{"formula": "InGaAs (In content 68.75%)/In₀.₆₂₅Al₀.₀₆₂₅Ga₀.₃₁₂₅As heterostructure on InP(110)", "xc": "ML-HSE06 + spin-orbit coupling", "remark": "this method failed a lab check", "valence band offset Ev(first layer) − Ev(second layer) [eV]": 0.06}